Estimated by a model fitted to DFT

- 4H-SiC (P6$_{3}$mc), Mg$_\text{C}$–Ti$_\text{Si}$ center: ML-estimated HSE06 hybrid DFT (remark: shallow levels aren't counted) charge-state transition level (-/2-) referenced to the VBM 2.17 eV
- orthorhombic YF$_{3}$ (Pnma), chromium hopping between interstitial positions, orthorhombic, +3 charge state: ML-estimated r2SCAN meta-GGA migration barrier 1.81 eV
- cubic CdTe (F$\bar{4}$3m), helium hopping between interstitial positions, zinc-blende, +2 charge state: ML-predicted r2SCAN meta-GGA migration barrier 0.64 eV
- monoclinic ordered Hf$_{0.5}$Zr$_{0.5}$O$_{2}$ (Pc), Fe$_\text{Zr}$–Y$_\text{Zr}$ center, modeled as an ordered alloy: ML-estimated HSE06 hybrid DFT E$_{b}$ (neutral pair from neutral constituents, > 0 is attractive) 0.6 eV
- zinc-blende GaSb, Re$_\text{Ga}$–N$_\text{i}$ center: ML-HSE06 hybrid DFT E$_{b}$ (neutral pair from neutral constituents, > 0 is attractive) 1.01 eV
- cubic ordered Si$_{0.5}$Ge$_{0.5}$ (F$\bar{4}$3m), aluminum hopping between interstitial positions, ordered zinc-blende, +3 charge state: surrogate r2SCAN meta-GGA migration barrier 0.93 eV
- zinc-blende ZnS (F-43m), Lu on Zn's site next to interstitial Cr: ML-HSE06 hybrid DFT (remark: shallow levels aren't counted) charge-state transition level (3+/2+) referenced to the VBM 0.48 eV
- monoclinic ZrO$_{2}$ (P2$_{1}$/c), Al$_\text{Zr}$–Si$_\text{O}$ center: ML-estimated HSE06 hybrid DFT (remark: shallow levels aren't counted) charge-state transition level (+/-) referenced to the VBM 3.47 eV
- hexagonal BeO (P6$_{3}$mc), gallium hopping between interstitial positions, wurtzite, +3 charge state: ML-estimated HSE06 hybrid DFT migration barrier 1.41 eV
- tetragonal HfSiO$_{4}$ (I4$_{1}$/amd), P$_\text{Hf}$–W$_\text{Si}$ center: surrogate HSE06 hybrid DFT E$_{b}$ ((P$_\text{Hf}$-W$_\text{Si}$)$^{-}$ from P$_\text{Hf}^{-}$ + W$_\text{Si}^{0}$, > 0 is attractive) 1.33 eV
- ZnTe (F-43m), interstitial H next to interstitial K: estimated HSE06 hybrid DFT (remark: shallow levels aren't counted) charge-state transition level (2+/0) referenced to the VBM 0.74 eV
- bixbyite In$_{2}$O$_{3}$ (Ia$\bar{3}$), W$_\text{In}$–Fe$_\text{i}$ center: estimated HSE06 hybrid DFT E$_{b}$ ((W$_\text{In}$-Fe$_\text{i}$)$^{3+}$ from W$_\text{In}^{3+}$ + Fe$_\text{i}^{0}$, > 0 is attractive) 0.09 eV